# Predictions of a model fitted to DFT for known or invented materials (not simulated directly)

- Zn0.5625Cd0.4375S0.625Te0.375/Hg0.5625Mg0.4375S on GaAs(001): ML-HSE06 with spin–orbit coupling (remark: this method failed a lab check) ΔEc (Hg0.5625Mg0.4375S relative to Zn0.5625Cd0.4375S0.625Te0.375) -0.8 eV
- InAs0.375P0.625/In0.9375Al0.0625As0.125P0.875 on GaSb(001): ML-HSE06 with spin–orbit coupling (remark: this method failed a lab check) ΔEc (In0.9375Al0.0625As0.125P0.875 relative to InAs0.375P0.625) 0.2 eV
- Zn0.125Cd0.875S0.1875Se0.5Te0.3125/InP interface, strained to Hg0.6875Zn0.3125Se (001): ML-HSE06 with spin–orbit coupling (remark: this method failed a lab check) ΔEc (InP relative to Zn0.125Cd0.875S0.1875Se0.5Te0.3125) 0.1 eV
- GaAs1−xSbx (x = 0.9375)/InP1−xSbx (x = 0.4375) interface, strained to GaAs (001): ML-HSE06 with spin–orbit coupling (remark: this method failed a lab check) ΔEc (InP0.5625Sb0.4375 relative to GaAs0.0625Sb0.9375) -0.4 eV
- In0.6875Ga0.3125As/In0.75Al0.25As on Zn0.5Cd0.5Te(001): ML-HSE06 with spin–orbit coupling (remark: this method failed a lab check) ΔEc (In0.75Al0.25As relative to In0.6875Ga0.3125As) 0.3 eV
- Si1−xGex (x = 0.71875)/Si0.625Ge0.34375Sn0.03125 interface, strained to Si (001): ML-HSE06 with spin–orbit coupling (remark: this method failed a lab check) ΔEc (Si0.625Ge0.34375Sn0.03125 relative to Si0.28125Ge0.71875) -0.2 eV
- AlAs1−xSbx (x = 0.25)/InxAl1−xAs (x = 0.25) interface, strained to InP (001): ML-HSE06 with spin–orbit coupling (remark: this method failed a lab check) ΔEc (In0.25Al0.75As relative to AlAs0.75Sb0.25) 0.1 eV
- InxGa1−xAs (x = 0.125)/InxAl1−xP (x = 0.1875) interface, strained to Si0.25Ge0.75 (001): ML-HSE06 with spin–orbit coupling (remark: this method failed a lab check) ΔEc (In0.1875Al0.8125P relative to In0.125Ga0.875As) 0.0 eV
- GaAs/HgSe interface, strained to GaAs (001): ML-HSE06 with spin–orbit coupling (remark: this method failed a lab check) ΔEc (HgSe relative to GaAs) -1.2 eV
- GaAs0.125Sb0.875/In0.5Al0.5Sb on AlSb(110): ML-HSE06 with spin–orbit coupling (remark: this method failed a lab check) ΔEc (In0.5Al0.5Sb relative to GaAs0.125Sb0.875) 0.7 eV
- InxGa1−xAs (x = 0.3125)/AlAs1−xSbx (x = 0.375) interface, strained to InP (001): ML-HSE06 with spin–orbit coupling (remark: this method failed a lab check) ΔEc (AlAs0.625Sb0.375 relative to In0.3125Ga0.6875As) 0.8 eV
- ZnS1−xTex (x = 0.8125)/InxAl1−xAs (x = 0.5) interface, strained to GaSb (001): ML-HSE06 with spin–orbit coupling (remark: this method failed a lab check) ΔEc (In0.5Al0.5As relative to ZnS0.1875Te0.8125) -0.6 eV
- InxGa1−xAs (x = 0.6875)/InxAl1−xAs (x = 0.625) interface, strained to GaSb (110): ML-HSE06 with spin–orbit coupling (remark: this method failed a lab check) ΔEc (In0.625Al0.375As relative to In0.6875Ga0.3125As) 0.4 eV
- InxGa1−xAs (x = 0.125)/MgS1−xTex (x = 0.125) interface, strained to GaAs (001): ML-HSE06 with spin–orbit coupling (remark: this method failed a lab check) ΔEc (MgS0.875Te0.125 relative to In0.125Ga0.875As) 0.7 eV
- Cd0.125Zn0.875O/Al0.9375Ga0.0625N on GaN(0001): ML-HSE06 with spin–orbit coupling (remark: this method failed a lab check) ΔEc (Al0.9375Ga0.0625N relative to Cd0.125Zn0.875O) 1.7 eV
- GaSb/InxAl1−xP (x = 0.8125) interface, strained to GaAs (001): ML-HSE06 with spin–orbit coupling (remark: this method failed a lab check) ΔEc (In0.8125Al0.1875P relative to GaSb) 0.0 eV
- CdTe/AlAs1−xSbx (x = 0.875) interface, strained to InAs (001): ML-HSE06 with spin–orbit coupling (remark: this method failed a lab check) ΔEc (AlAs0.125Sb0.875 relative to CdTe) 0.5 eV
- In0.125Ga0.875Sb/Hg0.1875Zn0.8125Te on InP(001): ML-HSE06 with spin–orbit coupling (remark: this method failed a lab check) ΔEc (Hg0.1875Zn0.8125Te relative to In0.125Ga0.875Sb) 0.3 eV
- Al0.0625Ga0.9375As0.0625Sb0.9375/InxGa1−xAs (x = 0.125) interface, strained to In0.25Al0.75As (001): ML-HSE06 with spin–orbit coupling (remark: this method failed a lab check) ΔEc (In0.125Ga0.875As relative to Al0.0625Ga0.9375As0.0625Sb0.9375) -0.6 eV
- GaAs1−xSbx (x = 0.25)/InxGa1−xP (x = 0.125) interface, strained to AlAs0.875P0.125 (001): ML-HSE06 with spin–orbit coupling (remark: this method failed a lab check) ΔEc (In0.125Ga0.875P relative to GaAs0.75Sb0.25) 0.1 eV
- InAs/In0.625Al0.375As0.8125Sb0.1875 interface, strained to InAs (001): ML-HSE06 with spin–orbit coupling (remark: this method failed a lab check) ΔEc (In0.625Al0.375As0.8125Sb0.1875 relative to InAs) 0.5 eV
- In0.1875Al0.0625Ga0.75Sb/In0.75Al0.25As0.125Sb0.875 interface, strained to InSb (001): ML-HSE06 with spin–orbit coupling (remark: this method failed a lab check) ΔEc (In0.75Al0.25As0.125Sb0.875 relative to In0.1875Al0.0625Ga0.75Sb) 0.2 eV
- AlAs1−xPx (x = 0.125)/ZnxMg1−xSe (x = 0.75) interface, strained to Ge (110): ML-HSE06 with spin–orbit coupling (remark: this method failed a lab check) ΔEc (Zn0.75Mg0.25Se relative to AlAs0.875P0.125) -0.1 eV
- GaP1−xSbx (x = 0.3125)/Si1−xGex (x = 0.1875) interface, strained to AlAs0.8125P0.1875 (110): ML-HSE06 with spin–orbit coupling (remark: this method failed a lab check) ΔEc (Si0.8125Ge0.1875 relative to GaP0.6875Sb0.3125) -0.5 eV